At the ML-r2SCAN level, BiCa₂SbO₆ (space group C2/m, No. 12) shows a hole effective mass along the c axis of 1.15 m_e.

According to ML-r2SCAN+rVV10, Rb2Hf(OH)6 (space group R-3) has a hole effective mass along the c axis of 7.7 m_e.

At the ML-r2SCAN level, KSr3IrO6 (space group R-3c) shows a hole effective mass along the c axis of 5.5 m_e.

According to ML-r2SCAN, Gd₂GeB₂O₈ (space group Pbcn, No. 60) has a hole effective mass along the c axis of 8.9 m_e.

At the ML-r2SCAN level, YTmO₃ (space group C2, No. 5) shows a hole effective mass along the c axis of 6.0 m_e.

According to ML-r2SCAN+rVV10, Ge₃H₂O₄ (space group P2/m, No. 10) has a hole effective mass along the c axis of 1.97 m_e.

At the ML-r2SCAN level, BiRbSe₂ (space group P6₃/mmc, No. 194) shows a hole effective mass along the c axis of 5.5 m_e.

At the ML-r2SCAN+rVV10 level, SnSi2S6 (space group C2/c) shows a hole effective mass along the c axis of 1.26 m_e.

According to ML-r2SCAN, Rb2BeP4O12 (space group I-4) has a hole effective mass along the c axis of 14.8 m_e.

At the ML-r2SCAN+rVV10 level, HfTl₂Br₄Cl₂ (space group C2/m, No. 12) shows a hole effective mass along the c axis of 1.24 m_e.

At the ML-r2SCAN+rVV10 level, Ag₃Cs₃As₂ (space group R-3m, No. 166) shows a hole effective mass along the c axis of 1.08 m_e.

At the ML-r2SCAN level, Ag₂CaTe₂ (space group P-3m1, No. 164) shows a hole effective mass along the c axis of 0.77 m_e.

At the ML-r2SCAN+rVV10 level, Na₂GeSnBr₆ (space group R3, No. 146) shows a hole effective mass along the c axis of 0.67 m_e.

At the ML-r2SCAN level, AgPbSbTe3 (space group P3m1) shows a hole effective mass along the c axis of 0.43 m_e.

According to ML-r2SCAN+rVV10, Ga₂SrTe₄ (space group Cccm, No. 66) has a hole effective mass along the c axis of 0.69 m_e.

At the ML-r2SCAN+U level, CoCu₂Tl₃F₉ (space group P-3m1, No. 164) shows a hole effective mass along the c axis of 3.6 m_e.